Machine-learning estimates for real and hypothetical materials (not calculations).

We ran ML-HSE06 with spin–orbit coupling on MgS0.875Te0.125/Zn0.6875Cd0.3125Se0.75Te0.25 on GaAs(110) (remark: this method failed a lab check) and found that its valence-band edge of MgS0.875Te0.125 above that of Zn0.6875Cd0.3125Se0.75Te0.25 is -1.18 eV. When monoclinic K4PaF10 (space group C2/m) is calculated with ML-r²SCAN, the effective mass (holes) is 16.6 m0. When amorphous Zn57W24Ga19 oxide is calculated with ML-r2SCAN with HSE06's shift (remark: a learned potential made the glass; this method failed a lab check), the predicted Tauc band gap is 3.87 eV. When trigonal Rb3Na9H20Pd4 (space group P3m1) is calculated with ML-r²SCAN, the high-frequency relative permittivity is 3.34. When the SrTiO3/BaSnO3 heterojunction, strained to BaZr0.75Ti0.25O3 (001) is calculated with an ML model of a dielectric-dependent hybrid with spin–orbit coupling (remark: this method failed a lab check), the valence-band edge of SrTiO3 above that of BaSnO3 is 0.88 eV. When a film of cubic BeS(100) on tetragonal Sr3SiO5(110) is calculated with ML-r2SCAN+rVV10 with HSE06 band edges, the valence-band edge of BeS above that of Sr3SiO5 is 0.15 eV. We ran ML-r2SCAN+rVV10 with HSE06 band edges on the cubic ScAl3(100)/hexagonal CdSe(10-10) interface (remark: this method failed a lab check) and found that its n-type barrier height is -0.12 eV. When F_O in orthorhombic HfSnO4 (space group Pnc2) (growth conditions giving the lowest defect formation energy) is calculated with ML-r2SCAN with HSE06 band edges (remark: further charges may be stable), the formation energy with the Fermi level at midgap is -0.55 eV. When the InAlN (25% In)/AlGaN (18.75% Al) heterojunction, strained to Mg0.0625Zn0.9375O (0001) is calculated with ML-HSE06 with spin–orbit coupling (remark: this method failed a lab check), the valence-band edge of In0.25Al0.75N above that of Al0.1875Ga0.8125N is -0.16 eV. We ran ML-HSE06 on the (11-24) surface of Mg3(BO3)As (space group P63/mmc) (from the bulk band edges) and found that its ionization potential is 4.88 eV. We ran ML-r2SCAN+rVV10 on monoclinic BaRa3Ti2S8 (space group P2_1/m) (remark: without LO-TO splitting) and found that its highest Γ-point phonon frequency is 485 cm⁻¹. We ran an ML model of the study of adsorption in HSE06+D4 (starting from r2SCAN's structures) on the (112) surface of ThAuAl2 (space group Cmcm) and found that its CO adsorption energy (HSE06+D4) is -1.65 eV. When a (001) slab of triclinic NiRe2O8·4H2O (space group P-1) is calculated with ML-r2SCAN+U+rVV10, the ionization potential is 7.73 eV. We ran ML-r²SCAN on a (10-11) slab of trigonal ordered Sn0.75Ge0.25O2 (space group P3_221) and found that its ionization potential is 7.69 eV. We ran ML-r2SCAN+rVV10 with HSE06 band edges on CoAl(110) on YOF(0001) and found that its n-type barrier height is 2.96 eV. When monoclinic LaPrCrCdO6 (space group Pc) is calculated with ML-r2SCAN+U and HSE06, the static dielectric constant κ is 28.6.